## monoclinic BiSbO₄ in C2/c, Cl dopant on an O site, Δμ at the growth limit of lowest defect ΔHf
ML-r²SCAN with HSE06 band edges results
remark: further charges may be stable
ΔEf(q = +1) with the Fermi energy at the VBM: -0.47 eV

## Bi7Pb2SeBr7O8 in C2/m
ML-r2SCAN meta-GGA results
predicted direct band gap: 1.88 eV

## trigonal NaLiCaMgP₂ in P3m1
ML-r2SCAN meta-GGA results
maximum longitudinal piezoelectric modulus e: 0.48 C m⁻²

## Nb3AsW3O18 in P21/c
ML-r²SCAN shifted to the HSE06 gap results
Δn (long-wavelength limit): 0.045

## monoclinic Au₆Ga₂Al in C2/m
ML-r2SCAN meta-GGA results
density of states at the Fermi level: 0.279 per eV per atom

## orthorhombic KCuPO₄ in Cmce
ML-r2SCAN meta-GGA results
gravimetric heat capacity at constant volume (298 K): 0.622 kJ/(kg K)

## tetragonal Eu₅CuGeRh₄ in P4mm
ML-r2SCAN meta-GGA results
DOS at the Fermi level (SOC included): 1.53 per eV per atom

## triclinic FeV₅O₁₂ in P1
ML-r²SCAN+U results
phonon contribution to the Helmholtz free energy (T = 200 K): 64.0 meV atom⁻¹

## orthorhombic HoZr₂₃Se₄₇F in Amm2
ML-r2SCAN meta-GGA results
cohesive energy Ec: 5.15 eV per atom

## monoclinic Ga₂Au₅In₄ in P2/m
ML-r2SCAN meta-GGA results
reflectivity for light of wavelength 450 nm: 76.6 %

## ErCrTeO6 in P-31c
ML-r²SCAN+U results
remark: 4f moments left out
Curie–Weiss θ: -20 K

## interface of gallium arsenide with gallium phosphide, (001) orientation, at the in-plane lattice constant of GaAs
ML-HSE06 + SOC results
predicted energy gap of the first layer: 1.30 eV

## P4/mmm NbIr(100) on I4/mmm Ba4Sb2O(001)
ML-r²SCAN+rVV10 results
interface dipole: 1.76 eV

## rhombohedral Sc₃Mn₂Ag₆Ir₃Se₁₆ in R3̄m
ML-r²SCAN+rVV10 results
maximum phonon gap: 8 cm⁻¹

## monoclinic YSc₂ZrS₄ in P2/m
ML-r2SCAN meta-GGA results
daylight transmittance of a 10 nm film: 69.0 %

## monoclinic La₆ZrS₅ in C2/m
ML-r²SCAN+rVV10 results
DOS at the Fermi level (SOC included): 0.571 per eV per atom